Read every value below as a machine-learned estimate of what the stated method would give, not as a calculation or measurement. Some random noise has been added.

In the case of the Mn(Ge)-Ta(Si) complex in zinc blende SiGe (long-range-ordered alloy), the pairing energy (neutral defects, isolated defects minus complex) from surrogate HSE06 hybrid DFT is about 2.6 eV.
With surrogate r2SCAN meta-GGA, the segregation energy per atom (most stable interface position minus a position inside the semiconductor) for an extra Hf atom between lattice sites where Nb meets SiGe (110) (remark: an idealized interface) is about -4.0 eV.
The pairing energy (neutral defects, energy released on pairing) obtained with surrogate HSE06 hybrid DFT for the (Cl_As + Hf_i) complex in AlAs is 0.3 eV.
Based on surrogate r2SCAN meta-GGA, the interface segregation energy (lowest-energy interface site minus semiconductor bulk site) for the Se-on-Si substitution at the buried interface of TiAl3-covered Si (100) (remark: an idealized interface) is estimated at -1.7 eV.
Entry for Pt on Ge's site next to interstitial Ta in diamond-cubic Ge (Fd-3m): surrogate HSE06 hybrid DFT binding energy for neutral defects (positive if bound) = 1.9 eV.
Result for the S_Se–W_Zn complex in zincblende ZnSe, surrogate HSE06 hybrid DFT level, pair binding energy (neutral pair from neutral constituents, energy released on pairing): 0.7 eV.
Our surrogate HSE06 hybrid DFT estimate of the E<sub>bind</sub> (> 0 is attractive) for neutral pair from neutral constituents for the Ba-Cu pair (BaSi–CuSi) in diamond cubic Si (No. 227) is about 1.8 eV.
At the surrogate HSE06 hybrid DFT level, the binding energy (positive if they attract) (between neutral defects) for the Cr(Ge)–H(i) center in zinc-blende Si0.5Ge0.5 (ordered alloy) is 2.43 eV.
For the Pt (001)/Pd2Si (11-21) junction incorporating 0.57 ML of Cl (remark: not checked against measurements), the surrogate r2SCAN meta-GGA work of adhesion (energy per area to part the interface into relaxed surfaces, leaving the impurity where the energy is lower) is 0.2 J/m2.
Based on surrogate r2SCAN meta-GGA, the segregation energy per dopant atom for interstitial Cl at the buried interface of amorphous Si0.7Ge0.3O2-covered Si (100) (remark: an idealized interface; a learned potential made the glass) is estimated at -4.5 eV.
Note that the surrogate r2SCAN meta-GGA segregation energy per atom (most stable interface position minus a position inside the semiconductor) for one Al atom in an interstitial position at the junction of ScSi (CrB type) and Si (111) (remark: an idealized interface) is -1.04 eV.
This section concerns the Mo_Ca–Na_Ca center in cubic calcium fluoride, whose Eb for neutral pair from neutral constituents (> 0 is attractive) in surrogate HSE06 hybrid DFT is 7.32 eV.
